# ML estimates (not calculations)

Within ML-r²SCAN+rVV10 with HSE06 band edges, Sc on Ag's site in AgZnGaO3 (Cm) (remark: further charges may be stable) is found to have an E_CBM - E(+1/0) of 0.08 eV.
Cd-site In (In_{Cd}) in Cd4TeOS2 (I-42m) was studied in ML-r²SCAN+rVV10 with HSE06 band edges (remark: further charges may be stable), where its E_CBM - E(+1/0) equals 0.01 eV.
Within ML-r²SCAN with HSE06 band edges, a Nb antisite on the Y site (Nb_{Y}) in YSc2NbSnO9 (P-42_1m) (remark: further charges may be stable) is found to have an E_CBM - E(+1/0) of 0.89 eV.
Within ML-HSE06, Sb-site Se (Se_{Sb}) in barium lanthanum antimonide (Ba3La2Sb4) (P2_1/m) (remark: further charges may be stable) is found to have an E_CBM - E(+1/0) of 0.05 eV.
Within ML-r²SCAN with HSE06 band edges, Sr-site Y (Y_{Sr}) in barium strontium oxide (Ba2SrO3) (Immm) (remark: further charges may be stable) is found to have an E_CBM - E(+1/0) of 0.00 eV.
Within ML-HSE06, Sr-site La (La_{Sr}) in SrSeO4 (Pnma) (remark: further charges may be stable) is found to have an E_CBM - E(+1/0) of 1.70 eV.
Within ML-DD-RSH-CAM, a S antisite on the Zn site (S_{Zn}) in zinc sulfide (ZnS) (P6_3mc) (remark: further charges may be stable) is found to have an E_CBM - E(+1/0) of 2.94 eV.
O-site F (F_{O}) in yttrium molybdenum oxide (Y2Mo3O12) (Pba2) was studied in ML-HSE06 (remark: further charges may be stable), where its E_CBM - E(+1/0) equals 0.90 eV.
Within ML-DD-RSH-CAM, Be-site Al (Al_{Be}) in zinc beryllium oxide (ZnBe2O3) (Imm2) (remark: further charges may be stable) is found to have an E_CBM - E(+1/0) of 0.50 eV.
Within ML-HSE06, a La interstitial (La_{i}) in lanthanum iron oxide (La3FeO6) (R-3) (remark: further charges may be stable) is found to have an E_CBM - E(+1/0) of 1.01 eV.
Sn-site Mn (Mn_{Sn}) in titanium tin oxide (TiSnO4) (Cm) was studied in ML-r²SCAN with HSE06 band edges (remark: further charges may be stable), where its E_CBM - E(+1/0) equals 2.95 eV.
Within ML-HSE06, F on O's site in BaCrO4 (P21/c) (remark: further charges may be stable) is found to have an E_CBM - E(+1/0) of 2.04 eV.
Interstitial H in CaSnN2 (I-42d) was studied in ML-DD-RSH-CAM (remark: further charges may be stable), where its E_CBM - E(+1/0) equals 0.08 eV.
Within ML-HSE06, a F interstitial (F_{i}) in lanthanum fluoride (LaF3) (Pnma) (remark: further charges may be stable) is found to have an E_CBM - E(+1/0) of 8.13 eV.
Ba-site La (La_{Ba}) in barium lithium bismuth sulfide (Ba2LiBiS4) (Fmm2) was studied in ML-DD-RSH-CAM (remark: further charges may be stable), where its E_CBM - E(+1/0) equals 0.08 eV.
Within ML-r²SCAN with HSE06 band edges, an Ir antisite on the P site (Ir_{P}) in IrP3O9 (Cc) (remark: further charges may be stable) is found to have an E_CBM - E(+1/0) of 3.60 eV.
A H interstitial (H_{i}) in bismuth iodide (BiI3) (P-31m) was studied in ML-r²SCAN+rVV10 with HSE06 band edges (remark: further charges may be stable), where its E_CBM - E(+1/0) equals 1.07 eV.
Ga on Ca's site in Ca4SbAsO (I4mm) was studied in ML-r²SCAN with HSE06 band edges (remark: further charges may be stable), where its E_CBM - E(+1/0) equals 0.92 eV.
Within ML-HSE06, Al-site Ni (Ni_{Al}) in BaAl2B4O10 (P2_1/c) (remark: further charges may be stable) is found to have an E_CBM - E(+1/0) of 6.51 eV.
F-site S (S_{F}) in bismuth fluoride (BiF3) (R-3) was studied in ML-r²SCAN+rVV10 with HSE06 band edges (remark: further charges may be stable), where its E_CBM - E(+1/0) equals 3.86 eV.
Si-site Nb (Nb_{Si}) in Cu2HgSiSe3S (Cm) was studied in ML-HSE06 (remark: further charges may be stable), where its E_CBM - E(+1/0) equals 0.21 eV.
Within ML-HSE06, a H interstitial (H_{i}) in apatite-type Sr5V3O12F (remark: further charges may be stable) is found to have an E_CBM - E(+1/0) of 1.86 eV.
Within ML-r²SCAN with HSE06 band edges, Ba-site K (K_{Ba}) in barium germanide (Ba2Ge) (Pnma) (remark: further charges may be stable) is found to have an E_CBM - E(+1/0) of 0.41 eV.
O-site F (F_{O}) in UO2Cl (P2_12_12) was studied in ML-HSE06 (remark: further charges may be stable), where its E_CBM - E(+1/0) equals 1.07 eV.